Estimates, from a fitted model

# ML-estimated ionisation potential [eV]
K4TlF7, 7.90
HfS1.11Se0.89, 6.58
Sc2GeS5, 6.74